formula	symmetry	method	distance to the next valence band [eV]
Na20Y3TlO16	R-3	ML-r²SCAN+rVV10	0.001
CSe	Pnnm	ML-DFT (r2SCAN)	0.027